Approximate values from a learned model (not calculations).

Q: What does ML-PBEsol give for a (010)-oriented surface of monoclinic Pt3Sn15V7 (space group Pc, monoclinic)?
A: The WF is 4.36 eV.

Task: estimate the ML-r2SCAN result for a (010)-oriented surface of orthorhombic FeMn2O3 (space group Ibam, orthorhombic) (from the bulk band edges).
Answer: IP 4.01 eV

Q: What does ML-r2SCAN give for monoclinic Rh2Sr3O6 (space group C2/c, monoclinic) (remark: without LO-TO splitting)?
A: The highest phonon wavenumber at q = 0 (without LO–TO splitting) is 584 cm⁻¹.

Q: What does ML-r2SCAN give for hexagonal CuMg2Ba2P3 (space group P63/mmc, hexagonal)?
A: The me* is 0.55 m0.